Fm-3m PbS(100) on R-3m Bi2Te3(0001) | ML-r2SCAN+rVV10 with HSE06 band edges | valence band lineup (PbS measured from Bi2Te3) 0.9 eV